Machine-learning estimates, not calculations

Q: What does surrogate HSE give for a Lu–Re defect pair (Lu<sub>Hf</sub>–Re<sub>Hf</sub>) in m-hafnium(IV) oxide (remark: shallow levels aren't counted)?
A: The (-2/-3) charge transition level above the VBM is 5.38 eV.

Task: estimate the ML-estimated HSE result for Te on N's site next to interstitial H in wurtzite AlN (P63mc) (remark: shallow levels aren't counted).
Answer: (+2/0) charge transition level above the VBM 2.67 eV

Q: What does surrogate HSE give for an Ag–S defect pair (Ag<sub>C</sub>–S<sub>C</sub>) in 3C-carborundum (remark: shallow levels aren't counted)?
A: The (+2/+1) charge transition level above the VBM is 0.57 eV.

Q: What does estimated HSE give for an As–Ni defect pair (As<sub>Al</sub>–Ni<sub>i</sub>) in alpha-aluminum(III) oxide (R-3c, rhombohedral)?
A: The binding energy E<sub>b</sub> ((As<sub>Al</sub>-Ni<sub>i</sub>)<sup>-2</sup> formed from As<sub>Al</sub><sup>-2</sup> + Ni<sub>i</sub><sup>0</sup>, positive = bound) is 1.41 eV.

Q: What does surrogate HSE give for K on Ga's site next to interstitial N in β-Ga2O3 (C2/m)?
A: The binding energy E<sub>b</sub> (Fermi level at the host's own trapped hole's level, positive = bound) is 0.32 eV.

Q: What does ML-predicted HSE give for a Fe–F defect pair (Fe<sub>Si</sub>–F<sub>i</sub>) in alpha-quartz silicon(IV) oxide (P3<sub>2</sub>21, trigonal)?
A: The binding energy E<sub>b</sub> ((Fe<sub>Si</sub>-F<sub>i</sub>)<sup>+1</sup> formed from Fe<sub>Si</sub><sup>+1</sup> + F<sub>i</sub><sup>0</sup>, positive = bound) is 0.92 eV.

Q: What does estimated HSE give for an As–Sb defect pair (As<sub>N</sub>–Sb<sub>Ga</sub>) in wurtzite gallium mononitride?
A: The binding energy E<sub>b</sub> (neutral defects, positive = bound) is 0.01 eV.

Task: estimate the ML-estimated HSE result for Zr on In's site next to a vacancy of In in InGaZnO4 (P2/m) (an ordered alloy).
Answer: binding energy E<sub>b</sub> ((Zr<sub>In</sub>-V<sub>In</sub>)<sup>-1</sup> formed from Zr<sub>In</sub><sup>+1</sup> + V<sub>In</sub><sup>-2</sup>, positive = bound) 1.15 eV

Q: What does ML-HSE give for a C–Co defect pair (C<sub>i</sub>–Co<sub>i</sub>) in c-elemental silicon (remark: shallow levels aren't counted)?
A: The (0/-1) charge transition level above the VBM is 0.87 eV.

Q: What does ML-r²SCAN give for diffusion of the Mo<sub>N</sub>-V<sub>N</sub> complex in hexagonal tantalum(III) nitride (TaN) (P-6m2, hexagonal) (WC-type)?
A: The migration barrier is 4.84 eV.

Q: What does surrogate HSE give for a Sr–vacancy defect pair (Sr<sub>Zr</sub>–V<sub>Hf</sub>) in monoclinic ordered Hf<sub>0.5</sub>Zr<sub>0.5</sub>O<sub>2</sub> (Pc, monoclinic) (an ordered alloy) (remark: shallow levels aren't counted)?
A: The (-4/-6) charge transition level above the VBM is 2.51 eV.

Q: What does ML-estimated HSE give for a Ge–H defect pair (Ge<sub>i</sub>–H<sub>i</sub>) in zinc-blende Si<sub>0.5</sub>Ge<sub>0.5</sub> (an ordered alloy)?
A: The binding energy E<sub>b</sub> ((Ge<sub>i</sub>-H<sub>i</sub>)<sup>-1</sup> formed from Ge<sub>i</sub><sup>0</sup> + H<sub>i</sub><sup>-1</sup>, positive = bound) is 0.94 eV.

Q: What does ML-predicted HSE give for an O–vacancy defect pair (O<sub>N</sub>–V<sub>O</sub>) in orthorhombic disilicon dinitride oxide (Si<sub>2</sub>N<sub>2</sub>O) (Cmc2<sub>1</sub>, orthorhombic)?
A: The binding energy E<sub>b</sub> ((O<sub>N</sub>-V<sub>O</sub>)<sup>-2</sup> formed from O<sub>N</sub><sup>-1</sup> + V<sub>O</sub><sup>-1</sup>, positive = bound) is 0.57 eV.

Q: What does ML-predicted HSE give for a Zr–Co defect pair (Zr<sub>Be</sub>–Co<sub>i</sub>) in alpha-beryllium monoxide (remark: shallow levels aren't counted)?
A: The (+5/+4) charge transition level below the CBM is 9.51 eV.